compound & space group & functional & remark & result \\
\hline
In0.0625Ga0.9375As/GaP0.5625Sb0.4375 on GaAs(110) & - & ML-HSE06 + SOC & this method failed a lab check & ΔE$_v$ (In$_{0.0625}$Ga$_{0.9375}$As relative to GaP$_{0.5625}$Sb$_{0.4375}$) -0.28 eV \\
Ca3 F8 Sr1 & Pm$\bar{3}$m, #221 & ML-r2SCAN & - & hole effective mass 3.06 m_e \\
Hf1 Ni1 Sc2 & Cmcm, #63 & ML-r2SCAN & - & incompressibility 88 GPa \\
K1 O8 Sb3 & P2$_1$/c, #14 & ML-r2SCAN & - & electronic contribution to the dielectric constant from r2SCAN 3.37 \\